# Predictions of a model fitted to DFT for real and hypothetical materials (not calculations)

We ran ML-r2SCAN+rVV10 with HSE06 band edges on a silver (110) contact on strontium stannate (010) (remark: this method failed a lab check) and found that its Schottky barrier height for electrons is 0.75 eV. We ran ML-r2SCAN+rVV10 with HSE06 band edges on a vanadium dihydride (111) contact on copper niobium sulfide (110) (remark: this method failed a lab check) and found that its Schottky barrier height for electrons is 1.19 eV. When a chromium tetraboride (101) contact on aluminum carbide (0001) is calculated with ML-r2SCAN+rVV10 with HSE06 band edges (remark: this method failed a lab check), the Schottky barrier height for electrons is 0.97 eV. When a Co2MnSn (111) contact on RbYS2 (10-14) is calculated with ML-r2SCAN+rVV10 with HSE06 band edges (remark: this method failed a lab check), the Schottky barrier height for electrons is 0.66 eV. When a dicobalt boride (211) contact on zinc thioaluminate (110) is calculated with ML-r2SCAN+rVV10 with HSE06 band edges (remark: this method failed a lab check), the Schottky barrier height for electrons is 1.19 eV. We ran ML-r2SCAN+rVV10 with HSE06 band edges on a tantalum disulfide (0001) contact on lithium fluoride (100) (remark: this method failed a lab check) and found that its Schottky barrier height for electrons is 5.58 eV. When Im-3m Ra(100) on Pnma Sb2Se3(100) is calculated with ML-r2SCAN+rVV10 with HSE06 band edges (remark: this method failed a lab check), the Schottky barrier height for electrons is 0.28 eV. When P-62m Yb3Si5(10-10) on Cmcm CaSO4(100) is calculated with ML-r2SCAN+rVV10 with HSE06 band edges (remark: this method failed a lab check), the Schottky barrier height for electrons is 2.80 eV. We ran ML-r2SCAN+rVV10 with HSE06 band edges on a tungsten ditelluride (001) contact on lead telluride (100) (remark: this method failed a lab check) and found that its Schottky barrier height for electrons is 0.22 eV. We ran ML-r2SCAN+rVV10 with HSE06 band edges on a tetragonal yttrium disilicide (103) contact on barium hydride chloride (001) (remark: this method failed a lab check) and found that its Schottky barrier height for electrons is 1.92 eV. When a Pd3S (001) contact on gallium germanium telluride (0001) is calculated with ML-r2SCAN+rVV10 with HSE06 band edges (remark: this method failed a lab check), the Schottky barrier height for electrons is 0.49 eV. When a sodium (100) contact on lithium telluride (111) is calculated with ML-r2SCAN+rVV10 with HSE06 band edges (remark: this method failed a lab check), the Schottky barrier height for electrons is 0.53 eV. When P63/mmc Ti2GaN(0001) on P-1 HfZrO4(110) [baddeleyite (110)] is calculated with ML-r2SCAN+rVV10 with HSE06 band edges (remark: this method failed a lab check), the Schottky barrier height for electrons is 0.75 eV. We ran ML-r2SCAN+rVV10 with HSE06 band edges on an YPt2 (111) contact on copper aluminum ditelluride (103) (remark: this method failed a lab check) and found that its Schottky barrier height for electrons is 1.34 eV. When Fm-3m Ag(111) on I-42d CdGeAs2(110) is calculated with ML-r2SCAN+rVV10 with HSE06 band edges (remark: this method failed a lab check), the Schottky barrier height for electrons is 0.04 eV. When a neodymium antimonide (100) contact on potassium uranate (001) is calculated with ML-r2SCAN+rVV10 with HSE06 band edges (remark: this method failed a lab check; 4f levels left out), the Schottky barrier height for electrons is 0.78 eV. We ran ML-r2SCAN+rVV10 with HSE06 band edges on Fddd TiSi2(001) on P42/mnm SnO2(101) (remark: this method failed a lab check) and found that its Schottky barrier height for electrons is -0.21 eV. When a titanium(III) oxide (0001) contact on silicon (111) is calculated with ML-r2SCAN+rVV10 with HSE06 band edges (remark: this method failed a lab check), the Schottky barrier height for electrons is 0.55 eV. When a MnPd (001) contact on strontium orthovanadate (0001), lattice match 2 is calculated with ML-r2SCAN+rVV10 with HSE06 band edges (remark: this method failed a lab check), the Schottky barrier height for electrons is 0.72 eV. We ran ML-r2SCAN+rVV10 with HSE06 band edges on a nickel (111) contact on tellurium dioxide (101) (remark: this method failed a lab check) and found that its Schottky barrier height for electrons is 1.74 eV. When a V6C5 (0001) contact on calcium chloride (100) is calculated with ML-r2SCAN+rVV10 with HSE06 band edges (remark: this method failed a lab check), the Schottky barrier height for electrons is 3.00 eV. We ran ML-r2SCAN+rVV10 with HSE06 band edges on a CoPt (001) contact on Na3OCl (100) (remark: this method failed a lab check) and found that its Schottky barrier height for electrons is 0.60 eV. We ran ML-r2SCAN+rVV10 with HSE06 band edges on a Cr3C (010) contact on AlInN2 (110) [wurtzite (10-10)] (remark: this method failed a lab check) and found that its Schottky barrier height for electrons is 0.15 eV. We ran ML-r2SCAN+rVV10 with HSE06 band edges on a tantalum diarsenide (20-1) contact on silver(III) oxide (010) (remark: this method failed a lab check) and found that its Schottky barrier height for electrons is 0.21 eV. When P63/mmc C(0001) on Pm-3m Na3OCl(100) is calculated with ML-r2SCAN+rVV10 with HSE06 band edges (remark: this method failed a lab check), the Schottky barrier height for electrons is 2.51 eV. When Pnma Co2Si(001) on Pm-3m SrTiO3(110) is calculated with ML-r2SCAN+rVV10 with HSE06 band edges (remark: this method failed a lab check), the Schottky barrier height for electrons is 0.17 eV. When a tantalum nitride (10-10) (P-6m2) contact on Zn2AsN3 (100) (Cmc2_1) is calculated with ML-r2SCAN+rVV10 with HSE06 band edges (remark: this method failed a lab check), the Schottky barrier height for electrons is 1.68 eV. We ran ML-r2SCAN+rVV10 with HSE06 band edges on a palladium diarsenide (100) contact on lanthanum oxyselenide (0001) (remark: this method failed a lab check) and found that its Schottky barrier height for electrons is 1.95 eV. When a Ba2Nb5O9 (001) contact on yttrium scandate (110) is calculated with ML-r2SCAN+rVV10 with HSE06 band edges (remark: this method failed a lab check), the Schottky barrier height for electrons is 2.79 eV. When a tantalum (110) contact on zirconium oxysulfide (110) is calculated with ML-r2SCAN+rVV10 with HSE06 band edges (remark: this method failed a lab check), the Schottky barrier height for electrons is 0.65 eV. We ran ML-r2SCAN+rVV10 with HSE06 band edges on an aluminum (111) contact on BaAu2P4 (001) (remark: this method failed a lab check) and found that its Schottky barrier height for electrons is 0.42 eV. When a copper disulfide (110) contact on cadmium fluoride (110), lattice match 2 is calculated with ML-r2SCAN+rVV10 with HSE06 band edges (remark: this method failed a lab check), the Schottky barrier height for electrons is 1.36 eV.